β-Al1.5In0.25Ga0.25O3/β-AlIn0.5Ga0.5O3 heterojunction (substrate: β-Al1.25In0.5Ga0.25O3(010)) by an ML model of a dielectric-dependent hybrid + spin-orbit coupling (remark: this method failed a lab check) -> band offset VBM(β-Al1.5In0.25Ga0.25O3) − VBM(β-AlIn0.5Ga0.5O3) -0.14 eV
ordered Sc0.75Ga0.25N (R3m, rhombohedral), Rh replacing Sc (RhSc), in the growth regime where the defect forms most readily by ML-r²SCAN+rVV10 with HSE06 band edges (remark: further charges may be stable) -> defect formation energy at mid-gap 2.74 eV
C4H8P2O4 (Pbca) by ML-r²SCAN+rVV10 -> electron effective mass 2.37 m0
Ge3 Th1 Ti1 (P6_3/mmc, hexagonal) by ML-DFT-r2SCAN -> electrical resistivity at 300 K 43.3 μΩ cm
As6 Co1 N2 Si3 Sr5 (P-3m1, trigonal) by ML-DFT-r2SCAN -> average lattice thermal conductivity κL at 300 K without isotope scattering (Boltzmann transport equation, r2SCAN) 2.90 W m⁻¹ K⁻¹
(100)-oriented Mn1 Se2 surface (Pnnm, orthorhombic) by ML-DFT-r2SCAN -> E_vac − EF 5.48 eV
arsenic-antimony-phosphorus-sulfur glass (12 at.% As, 25 at.% Sb, 16 at.% P and 47 at.% S) by ML-r²SCAN+rVV10 (remark: a learned potential made the glass) -> formation energy per atom -0.09 eV/atom
Sn21Zn11.8In5.3O61.8 glass by ML-DFT-r2SCAN (remark: a learned potential made the glass) -> static relative permittivity 14.9
arsenic-antimony-tellurium-selenium glass (6 at.% As, 29 at.% Sb, 16 at.% Te and 49 at.% Se) by ML-r²SCAN with HSE06's shift (remark: a learned potential made the glass; this method failed a lab check) -> predicted Tauc band gap 1.07 eV
TaNi3 contact to InP (001) by ML-DFT-r2SCAN -> interfacial energy 0.58 J m-2
As2 O6 Sr1 (P2, monoclinic) by ML-DFT-HSE06 -> optical permittivity ε_opt 3.01
YLa5As6 (C2/m) by ML-DFT-HSE06 -> predicted energy band gap 0.00 eV